Estimated by a model fitted to DFT

Compound  Symmetry  Case  Method  Remark  Result
Ge  -  Ru interstitial in the +2 charge state, diamond-cubic  estimated HSE06  -  migration barrier 0.98 eV
wurtzite BeO  -  Te_O-Cl_i pair  ML-estimated HSE06  -  association energy for Te_O(+2) + Cl_i(+1) → Te_O–Cl_i(+3) 0.04 eV
zinc-blende GaAs  -  Ca on the Ga sublattice and Be on the Ga sublattice side by side  estimated HSE06  -  pair binding energy (Be_Ga(-1) + Ca_Ga(-1) + h⁺ → Be_Ga–Ca_Ga(-1)) 0.1 eV
4H-SiC  P63mc  complex of the Zn_Si substitutional defect and the Sc-on-Si substitution at nearest-neighbour separation  ML-HSE06  -  binding energy (attraction positive) for Sc_Si(0) + Zn_Si(-1) → Sc_Si–Zn_Si(-1) 0.43 eV
TaN  P-6m2  Zr_N–V_N pair, WC-type  ML-estimated r2SCAN  -  rate-limiting migration barrier 4.9 eV
cubic Y2O3  Ia-3  Ti substituting for Y paired with Hf on the Y sublattice at nearest-neighbour distance  ML-HSE06  shallow levels aren't counted  -1/-2 thermodynamic level (from VBM) 5.66 eV
zinc-blende ZnSe  -  interstitial I atoms with charge -1  ML-predicted r2SCAN  -  energy barrier for diffusion (excluding formation) 0.9 eV
rhombohedral YOF  -  As interstitial in the -1 charge state  ML-HSE06  -  rate-limiting migration barrier 1.63 eV